Estimated by a model fitted to DFT

ML-estimated r2SCAN+rVV10 predicts that rhombohedral LaCuO$_3$(11$\bar{2}$0) on a cubic LaAlO$_3$(110) substrate (remark: this method failed a lab check: work of separation) has a work of separation (WoS) of 3.59 J/m^2.
ML-estimated r2SCAN+rVV10 gives orthorhombic Cr$_3$C$_2$(001) on a monoclinic Nb$_2$O$_5$(100) substrate (remark: this method failed a lab check: work of separation) a work of separation (WoS) of 2.7 J/m^2.
ML-estimated r2SCAN+rVV10 predicts that R-3m RbLuO2(0001) on Pnma SrZnO2(100) has a work of separation (WoS) of 0.47 J/m^2.
ML-estimated r2SCAN+rVV10 gives Pm-3m TbHg(110) on P42/n Zr3Ge(100) a work of separation (WoS) of 2.72 J/m^2.
ML-estimated r2SCAN+rVV10 predicts that cubic Cu$_3$Au(110) on an orthorhombic SrBi$_2$Ta$_2$O$_9$(100) substrate (remark: this method failed a lab check: work of separation) has a work of separation (WoS) of 1.31 J/m^2.
ML-estimated r2SCAN+rVV10 gives Ni(001) on Bi2O3(010) (bismite structure) (remark: this method failed a lab check: a work of adhesion's change between two substrates) an interfacial cleavage energy of 1.34 J/m^2.
ML-estimated r2SCAN+rVV10 gives orthorhombic Ni$_3$B(001) on a cubic V$_3$Sb(100) substrate a work of separation (WoS) of 4.66 J/m^2.
ML-estimated r2SCAN+rVV10 gives CsCl-type SmRh(110) on a cubic K$_2$SnCl$_6$(110) substrate (remark: this method failed a lab check: work of separation) a work of separation (WoS) of 1.57 J/m^2.
ML-estimated r2SCAN+rVV10 gives orthorhombic PtGe(101) on a hexagonal MoTe$_2$(0001) substrate (remark: this method failed a lab check: work of separation) a work of separation (WoS) of 0.71 J/m^2.
ML-estimated r2SCAN+rVV10 predicts that hexagonal ZrB$_2$(0001) on a hexagonal MoSe$_2$(0001) substrate (remark: this method failed a lab check: work of separation) has a work of separation (WoS) of 2.43 J/m^2.
ML-estimated r2SCAN+rVV10 gives CsCl-type TmTl(100) on a cubic InP(100) substrate (remark: this method failed a lab check: work of separation) a work of separation (WoS) of 2.9 J/m^2.
ML-estimated r2SCAN+rVV10 gives tetragonal InBi(001) on an orthorhombic Fe$_3$Al$_2$Si$_4$(010) substrate a work of separation (WoS) of 1.5 J/m^2.
ML-estimated r2SCAN+rVV10 predicts that α-Th(111) on a cubic CdTe(110) substrate (remark: this method failed a lab check: work of separation) has a work of separation (WoS) of 1.52 J/m^2.
ML-estimated r2SCAN+rVV10 predicts that orthorhombic TiSi(001) on an orthorhombic PdSi(111) substrate has a work of separation (WoS) of 2.81 J/m^2.
ML-estimated r2SCAN+rVV10 predicts that R-3 CaSnO3(0001) on F-43m InSb(111)A has a work of separation (WoS) of 0.78 J/m^2.
ML-estimated r2SCAN+rVV10 gives Be(0001) on ScN(001) (rock salt structure) (remark: this method failed its lab check) an interfacial cleavage energy of 1.35 J/m^2.
ML-estimated r2SCAN+rVV10 gives Na(110) on S-ended Ti2SC(0001) (211 MAX structure) (remark: this method has passed no lab check, and failed one on pairs that react) an interfacial cleavage energy of 1.7 J/m^2.
ML-estimated r2SCAN+rVV10 gives tetragonal TaO$_2$(100) on a monoclinic InNbO$_4$(010) substrate (remark: this method failed a lab check: work of separation) a work of separation (WoS) of 1.38 J/m^2.
ML-estimated r2SCAN+rVV10 gives I4/mmm In(110) on P63/mmc K3Bi(0001) (remark: this method failed a lab check: work of separation) a work of separation (WoS) of 0.76 J/m^2.
ML-estimated r2SCAN+rVV10 predicts that α-Ti$_3$AlC$_2$(0001) on a cubic LuRh$_2$(110) substrate has a work of separation (WoS) of 4.66 J/m^2.
ML-estimated r2SCAN+rVV10 gives tetragonal Zr$_3$Te(110) on an α-Pt$_2$Si(112) substrate a work of separation (WoS) of 4.52 J/m^2.
ML-estimated r2SCAN+rVV10 predicts that cubic LaRu$_2$(111) on a tetragonal MoO$_2$(101) substrate has a work of separation (WoS) of 2.75 J/m^2.
ML-estimated r2SCAN+rVV10 gives Pm-3m TiRe(100) on I-4m2 KGa3(112) (remark: this method failed a lab check: work of separation) a work of separation (WoS) of 3.1 J/m^2.
ML-estimated r2SCAN+rVV10 predicts that TiAl(101) deposited on Ni$_2$B(101) (CuAl2 type) (remark: this method has passed no lab check, and failed one on pairs that react) has an interfacial cleavage energy of 4.54 J/m^2.
ML-estimated r2SCAN+rVV10 gives cubic MgPd(110) on a trigonal GeO$_2$(10$\bar{1}$0) substrate (remark: this method failed a lab check: work of separation) a work of separation (WoS) of 2.96 J/m^2.
ML-estimated r2SCAN+rVV10 predicts that cubic ZrC(100) on an α-MoGe$_2$(101) substrate has a work of separation (WoS) of 2.36 J/m^2.
ML-estimated r2SCAN+rVV10 predicts that F-43m Li2AgSb(110) on Pnma PrScO3(100) has a work of separation (WoS) of 0.98 J/m^2.
ML-estimated r2SCAN+rVV10 predicts that hexagonal Pt$_2$Ge(10$\bar{1}$0) on a cubic KCl(100) substrate (remark: this method failed a lab check: work of separation) has a work of separation (WoS) of 0.35 J/m^2.
ML-estimated r2SCAN+rVV10 predicts that R-3m Y2C(10-14) on Fm-3m Au(100) has a work of separation (WoS) of 3.14 J/m^2.
ML-estimated r2SCAN+rVV10 gives Re(0001) deposited on YB$_6$(111) (calcium hexaboride type) (remark: this method has passed no lab check, and failed one on pairs that react) an interfacial cleavage energy of 3.39 J/m^2.
ML-estimated r2SCAN+rVV10 gives Ce(111) deposited on SiC(110) (zinc blende structure) (remark: this method failed its lab check) an interfacial cleavage energy of 3.27 J/m^2.
ML-estimated r2SCAN+rVV10 predicts that cubic TaIr$_3$(111) on an α-Al(100) substrate has a work of separation (WoS) of 4.62 J/m^2.